ScB7Ta16Ru48 [Fmmm] by ML-HSE06 → predicted electronic band gap 0.0 eV